# Properties predicted by machine learning for possibly hypothetical materials

When CuCd<sub>2</sub>GaTe<sub>4</sub> (No. 121) is calculated with ML-r2SCAN+rVV10, the hole mass (along c) is 0.54 m_e.
We ran ML-r2SCAN meta-GGA on Ba<sub>6</sub>Ca<sub>3</sub>Eu<sub>4</sub>Tm<sub>2</sub>Pt<sub>3</sub>O<sub>24</sub> (No. 15) and found that its hole mass (along c) is 7.9 m_e.
We ran ML-r2SCAN+U on FPrMnO<sub>3</sub> (No. 63) and found that its hole mass (along c) is 1.68 m_e.
When Cs<sub>3</sub>Mg<sub>2</sub>CaBr<sub>9</sub> (No. 164) is calculated with ML-r2SCAN+rVV10, the hole mass (along c) is 2.60 m_e.
We ran ML-r2SCAN+rVV10 on C<sub>10</sub>H<sub>12</sub>IN<sub>5</sub>O<sub>3</sub> (No. 4) and found that its hole mass (along c) is 6.0 m_e.
We ran ML-r2SCAN meta-GGA on water (H<sub>2</sub>O) (No. 136) and found that its hole mass (along c) is 3.9 m_e.
We ran ML-r2SCAN meta-GGA on CaPtSe3 (P63/mmc) and found that its hole mass (along c) is 0.58 m_e.
We ran ML-r2SCAN+U+rVV10 on Rb3Fe2Br9 (P1) and found that its hole mass (along c) is 4.3 m_e.
We ran ML-r2SCAN+rVV10 on ordered Sr<sub>0.4</sub>Ca<sub>0.6</sub>Ga<sub>2</sub>P<sub>2</sub> (No. 157) and found that its hole mass (along c) is 0.36 m_e.
We ran ML-r2SCAN meta-GGA on SrRh2Se4 (Fddd) and found that its hole mass (along c) is 1.26 m_e.
We ran ML-r2SCAN+rVV10 on BaCd<sub>2</sub>AsP (No. 18) and found that its hole mass (along c) is 0.87 m_e.
We ran ML-r2SCAN+U on Zn<sub>2</sub>HgGe<sub>3</sub>F<sub>12</sub> (No. 31) and found that its hole mass (along c) is 3.3 m_e.
We ran ML-r2SCAN meta-GGA on AcAgSeS (Cmm2) and found that its hole mass (along c) is 0.74 m_e.
When ordered CsMg<sub>0.5</sub>Zn<sub>0.5</sub>As (No. 72) is calculated with ML-r2SCAN+rVV10, the hole mass (along c) is 0.92 m_e.
When LiNpI6 (P-31m) is calculated with ML-r2SCAN+rVV10, the hole mass (along c) is 1.58 m_e.
We ran ML-r2SCAN meta-GGA on PdZnCsF₅ (Imma) and found that its hole mass (along c) is 4.7 m_e.
We ran ML-r2SCAN+rVV10 on K5SnBiTe6 (P-1) and found that its hole mass (along c) is 2.59 m_e.
When Cu<sub>2</sub>OCl<sub>2</sub> (No. 141) is calculated with ML-r2SCAN meta-GGA, the hole mass (along c) is 4.8 m_e.
When Ta(NH<sub>3</sub>)<sub>3</sub>F<sub>5</sub> (No. 14) is calculated with ML-r2SCAN+rVV10, the hole mass (along c) is 6.7 m_e.
When thallium selenite (Tl<sub>2</sub>SeO<sub>3</sub>) (No. 12) is calculated with ML-r2SCAN+rVV10, the hole mass (along c) is 1.48 m_e.
We ran ML-r2SCAN meta-GGA on La<sub>2</sub>Gd<sub>3</sub>Ti<sub>4</sub>As<sub>9</sub>O<sub>38</sub> (No. 63) and found that its hole mass (along c) is 8.9 m_e.
When Na2O (Pnma) is calculated with ML-r2SCAN meta-GGA, the hole mass (along c) is 5.4 m_e.
We ran ML-r2SCAN+U on ZnCrMo(PO₄)₃ (R3c) and found that its hole mass (along c) is 11.2 m_e.
When Y<sub>3</sub>BS<sub>6</sub> (No. 36) is calculated with ML-r2SCAN+rVV10, the hole mass (along c) is 0.89 m_e.
We ran ML-r2SCAN meta-GGA on Cs3Na5Hf3Ag6S13 (Pmn21) and found that its hole mass (along c) is 2.31 m_e.
We ran ML-r2SCAN+rVV10 on NaPb<sub>2</sub>GaBr<sub>6</sub> (No. 12) and found that its hole mass (along c) is 1.11 m_e.
We ran ML-r2SCAN meta-GGA on Ba<sub>10</sub>CaS<sub>4</sub>O<sub>20</sub> (No. 87) and found that its hole mass (along c) is 3.0 m_e.
When Mg<sub>3</sub>La<sub>2</sub>Te<sub>2</sub>S<sub>4</sub> (No. 166) is calculated with ML-r2SCAN+rVV10, the hole mass (along c) is 2.94 m_e.
When Be<sub>10</sub>V<sub>3</sub>Sb<sub>4</sub>Te<sub>17</sub>As<sub>3</sub> (No. 162) is calculated with ML-r2SCAN+rVV10, the hole mass (along c) is 4.2 m_e.
We ran ML-r2SCAN meta-GGA on Ba<sub>12</sub>Ti<sub>3</sub>BeO<sub>20</sub> (No. 129) and found that its hole mass (along c) is 6.7 m_e.
We ran ML-r2SCAN+rVV10 on BiTaS4 (P2/m) and found that its hole mass (along c) is 0.68 m_e.
When lithium cuprate (Li<sub>2</sub>CuO<sub>2</sub>) (No. 71) is calculated with ML-r2SCAN meta-GGA, the hole mass (along c) is 6.9 m_e.